Surrogate-model predictions

Formula, Space group, Case, Functional, Result
hexagonal La2O3, -, first-neighbour pair formed by the Ta-on-La substitution and interstitial Cl, ML-estimated HSE06, binding energy (attraction positive) for Ta_La(0) + Cl_i(-1) → Ta_La–Cl_i(-1) 0.8 eV
h-BN, P63/mmc, single B interstitial and Cl at a site normally held by N on neighbouring sites, surrogate HSE06, energy gain upon Cl_N(+2) + B_i(+1) → Cl_N–B_i(+3) -1.95 eV
polar orthorhombic HfO2, -, P on Hf's site next to Y on Hf's site, ML-predicted HSE06, binding energy with the Fermi level at the host's own trapped hole's level 0.62 eV
β-Si3N4, -, one Sc atom in place of a host Si atom as a nearest neighbour of the N vacancy, surrogate HSE06, complex binding energy with E_F at the conduction band's bottom -0.24 eV
wurtzite AlN, -, "tin atom occupying an aluminum site paired with an extra, interstitial hydrogen atom", ML-HSE06, complex binding energy with E_F at the valence band's top -0.52 eV
monoclinic ZrO2, -, Cl on O's site next to S on O's site, estimated HSE06, Fermi-level-dependent binding energy at the host's own trapped hole's level -1.02 eV
β-Ga2O3, -, one Al atom in place of a host Ga atom with the Nb-on-Ga substitution as its nearest neighbour, ML-estimated HSE06, equilibrium binding energy at the host's own trapped hole's level 0.04 eV
4H-SiC, -, complex of a Cl atom occupying a Si site and P in place of one Si atom, ML-estimated HSE06, complex binding energy for total charge +3 -0.64 eV
α-Al2O3, -, Na_Al-Ti_Al pair, surrogate HSE06, binding energy (positive if they attract) (Na_Al(+1) + Ti_Al(+1) → Na_Al–Ti_Al(+2)) 0.08 eV
InGaZnO4, P2/m, "germanium in place of one indium atom paired with manganese on the zinc site, an ordered alloy", surrogate HSE06, binding energy (positive if they attract) (Ge_In(+1) + Mn_Zn(0) → Ge_In–Mn_Zn(+1)) -0.02 eV
diamond-cubic Ge, Fd-3m, B on Ge's site next to interstitial K, estimated HSE06, binding energy (positive if they attract) (between neutral defects) 1.04 eV
alpha-quartz SiO2, -, Na_Si-Be_i pair, ML-HSE06, binding energy (positive if they attract) (Fermi level at mid-gap) 4.83 eV
molybdenite (MoS2), P63/mmc, B on Mo's site next to interstitial Li, surrogate HSE06, defect-pair binding energy for B_Mo(-1) + Li_i(+1) → B_Mo–Li_i(0) 0.86 eV
silicon, -, single Pd atom replacing Si next to B on the Si sublattice, ML-HSE06, fixed-charge binding energy for B_Si(-1) + Pd_Si(+1) → B_Si–Pd_Si(0) 0.45 eV
"Hf0.5Zr0.5O2 in hafnia's polar orthorhombic form, with Hf and Zr in alternate (001) planes", -, nearest-neighbor pair of S on the O site and a F atom occupying an O site, surrogate HSE06, reaction energy gain for F_O(+1) + S_O(0) → F_O–S_O(+1) 0.21 eV
wurtzite GaN, -, Na_Ga substitution next to P replacing a N atom, ML-predicted HSE06, binding energy of the complex formed via Na_Ga(+1) + P_N(+1) + 2 h⁺ → Na_Ga–P_N(+4) 3.53 eV
rutile GeO2, P42/mnm, N_O-S_O pair, estimated HSE06, pair binding energy (N_O(0) + S_O(+2) → N_O–S_O(+2)) 1.45 eV